{"formula": "(SiO2)0.457(SnO2)0.4(In2O3)0.143 glass", "xc": "ML-r²SCAN+rVV10", "remark": "a learned potential made the glass", "formation energy [eV/atom]": -2.21}
{"formula": "Y8Si3SeS4", "sg": "R-3m", "case": "Y and Si on each other's sites, charge: 0", "xc": "ML-r2SCAN", "energy to exchange two nearby atoms [eV]": 6.57}
{"formula": "junction between AlAsP (P fraction 0.8125) and AlP on a (001) GaAs substrate", "xc": "ML-HSE06+SOC", "remark": "this method failed a lab check", "electron barrier from the first layer into the second [eV]": -0.07}
{"formula": "Sn(100) on La-terminated La2SiO5(010)", "xc": "ML-r²SCAN+rVV10", "remark": "this method failed a lab check", "work of separation [J/m²]": 0.60}
{"formula": "amorphous Si55Y24La21 oxide", "xc": "ML-r2SCAN", "remark": "a learned potential made the glass", "formation energy [eV/atom]": -3.33}
{"formula": "largely disordered Al3Ir on amorphous HfO2 with 4.5 O/nm² between them", "xc": "ML-r2SCAN", "remark": "a learned potential made the glass; this method failed a lab check", "effective work function [eV]": 3.54}
{"formula": "LaOCl(001)/CaCd2As2(0001), lattice match 2", "xc": "ML-r²SCAN+rVV10", "remark": "this method failed a lab check", "work of separation [J/m²]": 0.36}
{"formula": "Cmcm NiB(010) on Pnnm RuAs2(001)", "xc": "ML-r²SCAN+rVV10 with HSE06 band edges", "remark": "this method failed a lab check", "electron barrier [eV]": 0.57}